Estimated by a model fitted to DFT

| crystal | case | method | remark | +4/+3 ionization level above the VBM [eV] |
|---|---|---|---|---|
| m-HfO2 | nearest-neighbour pair of As at a site normally held by O and interstitial Cu | surrogate HSE06 | shallow levels aren't counted | 1.76 |